Neural-network predictions for known or invented materials:

| Formula | Space group | Theory | Estimated band gap volume deformation potential [eV] |
|---|---|---|---|
| BaSr2CaS4 | Cmcm, No. 63 | ML-r2SCAN+rVV10 | 2.07 |
| LaScO3 | Pnma | ML-DFT-r2SCAN | -1.57 |
| Na4PdO4 | Pm, No. 6 | ML-DFT-r2SCAN | 0.12 |
| SnNF | Pmmn, No. 59 | ML-r2SCAN+rVV10 | -2.60 |
| CrMoF6 | R-3, No. 148 | ML-r2SCAN+U | -1.00 |
| BaCaGeSe4 | P1, No. 1 | ML-r2SCAN+rVV10 | 1.81 |
| SrTe5W3Se3 | Fmmm | ML-DFT-r2SCAN | 0.75 |
| Sr(HTeO3)2 | P-1, No. 2 | ML-r2SCAN+rVV10 | 1.42 |
| Y3NbO8 | Cc, No. 9 | ML-r2SCAN+U | 0.11 |
| Ca2ScMoO6 | C2/m, No. 12 | ML-r2SCAN+U | 1.06 |
| Fr3Rb2In4Cu3O4 | Cmm2, No. 35 | ML-DFT-r2SCAN | -0.40 |
| MnZrTeO6 | P-31c, No. 163 | ML-r2SCAN+U | 3.72 |
| Rb2GeP2Se6 | P21/c, No. 14 | ML-r2SCAN+rVV10 | 0.75 |
| Sr6LaTa(BO3)6 | P-1, No. 2 | ML-r2SCAN+U | 0.25 |
| Zn2Si3O8 | C2/m, No. 12 | ML-DFT-r2SCAN | -6.89 |
| BiSeS2 | P1, No. 1 | ML-r2SCAN+rVV10 | 3.18 |